At the ML-r2SCAN meta-GGA level, a neutral missing As atom (v_As) in CaTaAsO6 (Pna21, orthorhombic) (As-rich regime) shows a defect formation energy of 10.04 eV.